Output of a DFT surrogate for known or invented materials.

Within ML-r²SCAN+rVV10, glassy Ga-Zn-In-Lu-O (cation ratio Ga:Zn:In:Lu = 40:29:16:15) (remark: a learned potential made the glass) is found to have a dens. of 6.3 g/cm³.